We used a machine-learned model to estimate what the named method would give for every value below; these are not calculations or measurements. Some random noise has been added.

ML-r2SCAN relaxed work of adhesion for an interface holding 0.56 ML of S between Mo(110) and rock salt-type LiF(001) (remark: not checked against measurements): 0.2 J/m².
For the work of separation of the interface between Bi(0001) and La2O3(0001) (A-type sesquioxide structure) containing 10.8 atoms/nm² of Mg (remark: not checked against measurements), ML-r2SCAN yields about 0.9 J/m².
Result for the Mo(110)/SiO2(0001) (quartz structure) interface after the addition of N at 4.9 atoms per nm² (remark: this method failed a lab check: a work of adhesion's change between two substrates), ML-r2SCAN+rVV10 level, interfacial work of separation: 0.3 J/m2.
We consider InGaZnO4 (P2/m) with Ge on the In sublattice sitting right next to La at a site normally held by In, for which the ML-HSE06 complex binding energy (sum of the two neutral formation energies minus that of the neutral pair) is about 0.47 eV.
The ML-HSE06 data give the pair stabilization energy (energy saved by combining two neutral defects into a neutral complex) for the nearest-neighbour pair of a single F interstitial and the Be_Ge substitutional defect in SiGe, ordered as zinc blende (the real alloy is random) as about 1.8 eV.
The ML-HSE06 result for the neutral-state binding energy of a single N atom replacing Si as a nearest neighbour of one H atom in place of a host Si atom in SiGe (F-43m) is about 1.4 eV.
For the Ti_i defect at the interface of Ni2P (relaxed from COD 1537576) on Ge(111) (remark: an idealized interface), the ML-r2SCAN interface segregation energy (referenced to the dopant inside the semiconductor, negative if the best interface site attracts it) is -3.7 eV.
In the case of Se on the Ge sublattice immediately neighbouring interstitial Fe in Ge, the neutral binding energy (referenced to the two isolated neutral defects, positive if pairing is favoured) from ML-HSE06 is 1.1 eV.
In this work, the segregation energy per atom (most stable interface position minus a position inside the semiconductor) for B occupying one Si site in the interfacial region of amorphous Dy0.9Si0.1O1.55/SiGe(001) (remark: an idealized interface; a learned potential made the glass) at the ML-r2SCAN level is about -0.7 eV.
For the incremental binding energy (separate cluster and interstitial minus the combined complex, all neutral) of a vacancy whose nearest neighbours include three As in germanium after capturing the W_i defect, ML-HSE06 yields about 2.52 eV.
The ML-HSE06 functional places the binding energy (energy released when two neutral defects form a neutral pair) for a single H interstitial in the first coordination shell of the Nb_i defect in TiO2 (I41/amd) at 0.5 eV.
When a vacancy whose nearest neighbours include two Te and two As in germanium is treated with ML-HSE06, the total binding energy (neutral cluster relative to all its separate neutral parts, positive if bound) is 7.8 eV.
